Rough figures, taken from calculations and perturbed at random

Within approximate HSE06, Ge on Si's site next to interstitial C in diamond cubic Si (Fd-3m) is found to have a binding energy (positive if they attract) (Fermi level at the conduction band's bottom) of -0.1 eV.